# Output of a DFT surrogate for materials that may not exist (not simulated directly)

With ML-DFT-r2SCAN, we obtain for the (001) surface of ScMnRu2C in P4/mmm an electron work function of 3.64 eV.
With ML-DFT-r2SCAN, we obtain for tetragonal Ga2Rh3W in No. 123 an estimated E_gap of 0.00 eV.